ML estimates for materials that may not exist:

Nb6C5/4H-SiC (0001) Schottky contact by ML-r2SCAN with HSE06 band edges (remark: this method failed a lab check) => electron barrier 0.47 eV
VPt2 on ZnTe(110) by ML-r2SCAN with HSE06 band edges (remark: this method failed a lab check) => electron barrier 1.11 eV
WRh3 on Si(110), with segregated Be by ML-r2SCAN with HSE06 band edges (remark: this method failed a lab check) => electron barrier 0.67 eV
Hf3Si2/ZnO (000-1) Schottky contact by ML-r2SCAN with HSE06 band edges (remark: this method failed a lab check) => electron barrier 0.12 eV
TiIr3/AlAs (001) Schottky contact by ML-r2SCAN with HSE06 band edges (remark: this method failed a lab check) => electron barrier 0.87 eV
YZn on SiGe(001) by ML-r2SCAN with HSE06 band edges (remark: this method failed a lab check) => electron barrier 0.30 eV
Y3Si5/4H-SiC (0001) Schottky contact by ML-r2SCAN with HSE06 band edges (remark: this method failed a lab check) => electron barrier 1.09 eV
HfAl3 on InAlAs2(110) by ML-r2SCAN with HSE06 band edges (remark: this method failed a lab check) => electron barrier 0.42 eV
PdCoO2/GaP (001) Schottky contact by ML-r2SCAN with HSE06 band edges (remark: this method failed a lab check) => electron barrier 1.13 eV
ScNi/Ge (001) Schottky contact by ML-r2SCAN with HSE06 band edges (remark: this method failed a lab check) => electron barrier 0.26 eV
FeB4/SiGe (110) Schottky contact by ML-r2SCAN with HSE06 band edges (remark: this method failed a lab check) => electron barrier 0.65 eV
ZrCr2/β-Ga2O3 (100) Schottky contact by ML-r2SCAN with HSE06 band edges (remark: this method failed a lab check) => electron barrier 0.23 eV
ZrB2 on Si(110) by ML-r2SCAN with HSE06 band edges (remark: this method failed a lab check) => electron barrier 0.43 eV
Pd5B2 on Ge(110) by ML-r2SCAN with HSE06 band edges (remark: this method failed a lab check) => electron barrier 0.60 eV
Ta2Co/AlSb (001) Schottky contact by ML-r2SCAN with HSE06 band edges (remark: this method failed a lab check) => electron barrier 1.07 eV
WIr3/SiGe (001) Schottky contact by ML-r2SCAN with HSE06 band edges (remark: this method failed a lab check) => electron barrier 0.74 eV
ScNi2Ga on O-terminated diamond(001) by ML-r2SCAN with HSE06 band edges (remark: this method failed a lab check) => electron barrier 3.49 eV
PdSn on 6H-SiC(0001) by ML-r2SCAN with HSE06 band edges (remark: this method failed a lab check) => electron barrier 1.29 eV
ScGe/N-terminated diamond (110) Schottky contact by ML-r2SCAN with HSE06 band edges (remark: this method failed a lab check) => electron barrier 2.70 eV
ZrPt3 on AlN(000-1) by ML-r2SCAN with HSE06 band edges (remark: this method failed a lab check) => electron barrier 2.61 eV
YSe/Si (001) Schottky contact, with Se segregation by ML-r2SCAN with HSE06 band edges (remark: this method failed a lab check) => electron barrier 0.45 eV
CoIn2 on 4H-SiC(0001) by ML-r2SCAN with HSE06 band edges (remark: this method failed a lab check) => electron barrier 1.21 eV
V3Ge on ZnTe(110) by ML-r2SCAN with HSE06 band edges (remark: this method failed a lab check) => electron barrier 1.04 eV
ZrIr2 on GaN(10-10) by ML-r2SCAN with HSE06 band edges (remark: this method failed a lab check) => electron barrier 1.08 eV
NbIr on F-terminated diamond(110) by ML-r2SCAN with HSE06 band edges (remark: this method failed a lab check) => electron barrier 0.77 eV
Fe3Si/Si (111) Schottky contact, with Al segregation by ML-r2SCAN with HSE06 band edges (remark: this method failed a lab check) => electron barrier 0.47 eV
ZrAl3 on SiGe(001) by ML-r2SCAN with HSE06 band edges (remark: this method failed a lab check) => electron barrier 0.48 eV
Zr2Cu on F-terminated diamond(001) by ML-r2SCAN with HSE06 band edges (remark: this method failed a lab check) => electron barrier 0.54 eV
Hf2Si/GaAs (001) Schottky contact by ML-r2SCAN with HSE06 band edges (remark: this method failed a lab check) => electron barrier 0.54 eV
Ti3AlC2/GaSb (001) Schottky contact by ML-r2SCAN with HSE06 band edges (remark: this method failed a lab check) => electron barrier 0.36 eV
YPd3/Si (001) Schottky contact, with Be segregation by ML-r2SCAN with HSE06 band edges (remark: this method failed a lab check) => electron barrier 0.54 eV
ErGa3 on 3C-SiC(110) by ML-r2SCAN with HSE06 band edges (remark: this method failed a lab check; 4f levels left out) => electron barrier 0.75 eV